Machine-learning estimates, not calculations

Calculations on Fd-3m Ca2Ta2O7 (100) on top of Cmce Bi2TeO6 (010) with ML-estimated r2SCAN+rVV10 yield a separation work of 1.9 J/m².
With ML-estimated r2SCAN+rVV10, we obtain for Fm-3m SrO(100) on P-421m BaSe3(001) a separation work of 0.4 J/m².